Machine-learning estimates, not calculations

We ran estimated r2SCAN+rVV10 on the BaO-ended cubic perovskite-type BaSnO$_{3}$(001)–Y(0001) interface (remark: this method failed a lab check: a work of adhesion's change between two substrates) and found that its work of separation is 1.32 J/m².
We ran estimated r2SCAN+rVV10 on P63/mmc Lu(0001) on P-3m1 SrMg2N2(0001) (remark: this method failed a lab check: work of separation) and found that its work of separation is 1.89 J/m².
We ran estimated r2SCAN+rVV10 on an α-Ti$_{3}$AlC$_{2}$(0001)/hexagonal Zn(0001) stack and found that its work of separation is 3.16 J/m².
We ran estimated r2SCAN+rVV10 on an α-Al(111)/orthorhombic Cu$_{2}$SnTe$_{3}$(121) stack and found that its work of separation is 0.88 J/m².
When a hexagonal Ru(0001)/rhombohedral La$_{4}$Ti$_{3}$O$_{12}$(01$\bar{1}$2) stack is calculated with estimated r2SCAN+rVV10 (remark: this method failed a lab check: work of separation), the work of separation is 1.27 J/m².
When a rock-salt InTe(100)/trigonal HfS$_{2}$(0001) stack is calculated with estimated r2SCAN+rVV10 (remark: this method failed a lab check: work of separation), the work of separation is 0.33 J/m².
We ran estimated r2SCAN+rVV10 on an orthorhombic FeSe$_{2}$(001)/orthorhombic ScAlN$_{2}$(100) [wurtzite (11-20)] stack and found that its work of separation is 1.81 J/m².
We ran estimated r2SCAN+rVV10 on Pm-3m BaSnO3(110) on Pnma LaScO3(001) and found that its work of separation is 3.21 J/m².
We ran estimated r2SCAN+rVV10 on P63/mmc Ti3SiC2(0001) on I4/mmm NbGa3(001) and found that its work of separation is 4.17 J/m².
When a hexagonal Si$_{3}$N$_{4}$(10$\bar{1}$0)/tetragonal Zr$_{3}$GeO$_{8}$(101) stack is calculated with estimated r2SCAN+rVV10, the work of separation is 2.55 J/m².
When a defect chalcopyrite ZnIn$_{2}$Se$_{4}$(100)/cubic Li$_{2}$S(110) stack is calculated with estimated r2SCAN+rVV10, the work of separation is 0.21 J/m².
When a B$_{27}$-TiB(210)/cubic TaN(100) stack is calculated with estimated r2SCAN+rVV10, the work of separation is 4.24 J/m².